Estimates, from a fitted model

# ML-estimated cell parameter a [Å]; ML-estimated bulk modulus [gigapascals]; ML-estimated Debye temperature θ_D [K]
CeFeSiCl (P4/nmm) 4.068 67 310
BaB2 (P6/mmm) 3.996 70 390
Ru14.94Sm0.06Ir2S15 (Pm-3m) 7.93 169 340
SrCO2 (I4/mcm) 6.92 59 330
Sm4MnMg (F-43m) 12.60 43.0 190
Sm2LaSbO7 (Fd-3m) 10.43 161 450
Ba2H6Ru (Fm-3m) 8.20 41.7 270
Sr2Eu2Ti2Mg2O11 (P4/mmm) 4.454 142 490